Learned estimates of DFT results for possibly hypothetical materials (not calculations)

- BeSiAg2W4S13 (I-4), evaluated at temperature T = 300 K: ML-DFT (r2SCAN) kL (no isotope scattering) 3.06 W/m·K